Learned estimates of DFT results for known or invented materials (not calculations)

ML-DFT-r2SCAN run on holmium titanium fluoride HoTiF7 (P21/c) finished: m_e* = 17.6 m_0